Compound & Functional & Remark & Mass density (ρ) [g/cm³] \\
\hline
amorphous (Hf0.55Te0.45)O2 & ML-r2SCAN+rVV10 & a learned potential made the glass & 7.19 \\
amorphous Ge-Te-Si (39 at.% Te and 12 at.% Si, balance Ge) & ML-r2SCAN+rVV10 & a learned potential made the glass & 5.11 \\
amorphous Mg13Te87 & ML-r2SCAN+rVV10 & a learned potential made the glass & 5.48 \\
amorphous SiO$_{2}$-MgO-TiO$_{2}$-B$_{2}$O$_{3}$ (molar ratio 67.4:17.9:9.5:5.3) & ML-r2SCAN+rVV10 & a learned potential made the glass & 2.47 \\
amorphous silicon gallium indium oxide (Si0.52Ga0.41In0.07O1.76) & ML-r2SCAN+rVV10 & a learned potential made the glass & 3.47 \\
amorphous boron silicon niobium strontium oxide (B0.36Si0.32Nb0.21Sr0.11O1.815) & ML-r2SCAN+rVV10 & a learned potential made the glass & 2.99 \\
amorphous Te-As-Fe-Ga (31 at.% As, 22 at.% Fe and 8 at.% Ga, balance Te) & ML-r2SCAN+rVV10 & a learned potential made the glass & 5.50 \\
amorphous S-Te-Ge (30 at.% Te and 25 at.% Ge, balance S) & ML-r2SCAN+rVV10 & a learned potential made the glass & 3.82 \\
amorphous lutetium silicon oxide (Lu0.69Si0.31O1.655) & ML-r2SCAN+rVV10 & a learned potential made the glass & 7.25 \\
amorphous N-La-Nb-Co (15 at.% La, 13 at.% Nb and 5 at.% Co, balance N) & ML-r²SCAN & a learned potential made the glass & 5.65 \\
amorphous titanium zirconium scandium oxide (Ti0.5Zr0.31Sc0.19O1.905) & ML-r2SCAN+rVV10 & a learned potential made the glass & 4.47 \\
amorphous Se-S-Ge-Si (18 at.% S, 17 at.% Ge and 7 at.% Si, balance Se) & ML-r2SCAN+rVV10 & a learned potential made the glass & 3.59 \\
amorphous Te-S-Zn (12 at.% S and 7 at.% Zn, balance Te) & ML-r2SCAN+rVV10 & a learned potential made the glass & 5.41 \\
amorphous Mo54Zn23Ni17Zr6 oxide & ML-r2SCAN+rVV10 & a learned potential made the glass & 5.23 \\
amorphous Zr38Ti28Si18Hf16 oxide & ML-r2SCAN+rVV10 & a learned potential made the glass & 5.13 \\
Co-Ta-P glass (24 at.% Ta and 15 at.% P, balance Co) & ML-r²SCAN & a learned potential made the glass & 11.33 \\
amorphous Al70P22Au8 oxide & ML-r2SCAN+rVV10 & a learned potential made the glass & 3.38 \\
amorphous Ni74Co18Si8 & ML-r²SCAN & a learned potential made the glass & 8.63 \\
amorphous silicon aluminum yttrium oxide (Si0.5Al0.36Y0.14O1.75) & ML-r2SCAN+rVV10 & a learned potential made the glass & 2.97 \\
Fe-B-Co glass (19 at.% B and 12 at.% Co, balance Fe) & ML-r²SCAN & a learned potential made the glass & 7.51 \\
amorphous germanium titanium niobium oxide (Ge0.65Ti0.3Nb0.05O2.025) & ML-r2SCAN+rVV10 & a learned potential made the glass & 3.75 \\
amorphous indium magnesium gallium tin oxide (In0.45Mg0.22Ga0.21Sn0.12O1.45) & ML-r2SCAN+rVV10 & a learned potential made the glass & 5.91 \\
amorphous Si22.1B18.8O32.5N26.6 & ML-r2SCAN+rVV10 & a learned potential made the glass & 2.30 \\
amorphous tantalum hafnium aluminum oxide (Ta0.48Hf0.31Al0.21O2.135) & ML-r2SCAN+rVV10 & a learned potential made the glass & 7.53 \\
amorphous Zr29B6.8O56.5N7.7 & ML-r2SCAN+rVV10 & a learned potential made the glass & 5.07 \\
amorphous Al19.7Sc14.4Hf9.6O28.1N28.1 & ML-r2SCAN+rVV10 & a learned potential made the glass & 5.14 \\
amorphous Hf22Al15.9O51N11.2 & ML-r2SCAN+rVV10 & a learned potential made the glass & 7.48 \\
amorphous Ba42Te58 & ML-r2SCAN+rVV10 & a learned potential made the glass & 5.30 \\
amorphous titanium zirconium lanthanum oxide (Ti0.46Zr0.28La0.26O1.87) & ML-r2SCAN+rVV10 & a learned potential made the glass & 5.10 \\
amorphous Zn49Al32In19 oxide & ML-r2SCAN+rVV10 & a learned potential made the glass & 5.01 \\
amorphous zirconium hafnium lanthanum oxide (Zr0.48Hf0.33La0.19O1.905) & ML-r2SCAN+rVV10 & a learned potential made the glass & 6.91 \\
amorphous zinc tellurium tin germanium oxide (Zn0.63Te0.16Sn0.12Ge0.09O1.37) & ML-r2SCAN+rVV10 & a learned potential made the glass & 5.64 \\